All values below are estimates from a machine-learned model of what the named method would give, not calculations or measurements. Some random noise has been added.

System: substitutional Ni on the Al site paired with C at an interstitial site in AlAs; functional: ML-HSE06; binding energy Eb (neutral defects, positive means attraction): 1.64 eV.
The ML-HSE06 association energy (neutral defects, isolated defects minus complex) for a Va_{As}-N_{As} pair in B3 AlAs is 0.33 eV.
For a system consisting of W replacing Zn neighboring the S interstitial in zinc selenide, the ML-HSE06 pair binding energy (neutral pair from neutral constituents, isolated defects minus complex) is 2.76 eV.
The binding energy of the complex (positive means attraction) for neutral pair from neutral constituents obtained with ML-HSE06 for Ga on Sc's site next to Mn on Sc's site in cubic Sc2O3 (Ia-3) is 0.72 eV.
The binding energy (positive if they attract) (between neutral defects) obtained with ML-HSE06 for a defect pair of interstitial Pt and Ta at the Ga position in GaSb is 1.4 eV.
